Rough figures, taken from calculations and perturbed at random.

Approximate PBE0 | a vacancy on the N sublattice complexed with a Be atom occupying a B lattice site (V<sub>N</sub>–Be<sub>B</sub>) in hexagonal boron nitride | (2−/−) charge transition level above the VBM | 5.4 eV
Property: complex binding energy (> 0 is attractive) for neutral defects; system: F at an interstitial site complexed with a B atom occupying a Si lattice site (F<sub>i</sub>–B<sub>Si</sub>) in 4H-silicon carbide (remark: B_Si–F_i can rearrange into a lower defect); approximate HSE06 value: about 3.9 eV.
Density functional theory with approximate r2SCAN+rVV10 with HSE06 band edges puts the valence band offset ΔE<sub>v</sub> (positive if lower in CH) for a CH/MoTeS heterobilayer (remark: unreliable, as it has next to no gap; this method failed a lab check: barrier for holes) at -0.50 eV.
Note that the approximate r2SCAN+rVV10 with HSE06 band edges valence band offset ΔE<sub>v</sub> (positive if lower in Mg<sub>2</sub>GeO<sub>4</sub>) for the Amm2 BaTiO<sub>3</sub> (010)/Fd-3m Mg<sub>2</sub>GeO<sub>4</sub> (110) heterointerface is about 0.91 eV.
For the n-SBH for Re (10-10)/1L Bi<sub>2</sub>Te<sub>3</sub> (remark: the sheet didn't stay whole; this method failed a lab check: a barrier's change between two contacts, against spectra), the approximate r2SCAN+rVV10 with HSE06 band edges value is about -0.28 eV.
The conduction band offset ΔE<sub>c</sub> (positive if lower in Cd<sub>0.5</sub>Mg<sub>0.5</sub>Te) that approximate HSE06+SOC assigns to the Mg<sub>0.5</sub>Cd<sub>0.5</sub>Te–MgTe heterointerface, strained to CdTe (001) is about 0.50 eV.
In the case of interstitial H (H<sub>i</sub>) diffusion in orthorhombic disilicon dinitride oxide (Cmc2<sub>1</sub>, 1- charge state), the migration barrier E<sub>m</sub> in the [0 1 0] direction from approximate r²SCAN is about 1.18 eV.
For In0.5Al0.0625Ga0.4375As0.75P0.25/In0.3125Al0.125Ga0.5625As0.9375P0.0625 on InP(001), the valence band offset ΔE<sub>v</sub> (positive if lower in In<sub>0.3125</sub>Al<sub>0.125</sub>Ga<sub>0.5625</sub>As<sub>0.9375</sub>P<sub>0.0625</sub>) at the approximate HSE06+SOC level of theory is about 0.06 eV.
Here the work of separation W<sub>sep</sub> for P3121 IrGe4(0001) on R-3 CrCl3(0001) (remark: this method failed a lab check: work of separation) is given by approximate r2SCAN+rVV10 as 0.32 J m-2.
The conduction band offset ΔE<sub>c</sub> (positive if lower in Mo<sub>0.75</sub>W<sub>0.25</sub>Te<sub>2</sub>) for a HfSSe/W<sub>0.25</sub>Mo<sub>0.75</sub>Te<sub>2</sub> heterobilayer, according to approximate r2SCAN+rVV10 with HSE06 band edges, is about -0.61 eV.
Using approximate HSE06, we find that the partition energy in Al<sub>0.25</sub>Ga<sub>0.75</sub>N relative to GaN for oxygen occupying the nitrogen site at the boundary between the Al<sub>0.25</sub>Ga<sub>0.75</sub>N layer and the underlying GaN(0001) (at a coverage of 2.85 × 10¹⁴ atoms cm⁻²) is about 0.1 eV.
At the approximate r²SCAN level, the 3D migration energy barrier E<sub>m</sub> for interstitial Ta (Ta<sub>i</sub>) diffusion in zinc-blende ZnS (F-43m, 2+ charge state, unpaired electrons: 3) (remark: If the spin changes on the way, to 1 unpaired electrons, the barrier in r2SCAN could be as low as 1.21 eV; If the spin changes on the way, to 1 unpaired electrons, the barrier in HSE06 could be as low as 1.48 eV) is about 1.57 eV.
Within the approximate r²SCAN approximation, the complex binding energy (> 0 is attractive) for B<sub>Si</sub>′ + Mg<sub>Si</sub>′ ⇌ (B<sub>Si</sub>-Mg<sub>Si</sub>)′′ for a Mg atom occupying a Si lattice site complexed with a B atom occupying a Si lattice site (Mg<sub>Si</sub>–B<sub>Si</sub>) in 4H-silicon carbide (remark: B_Si–Mg_Si can rearrange into a lower defect) takes the value -0.20 eV.
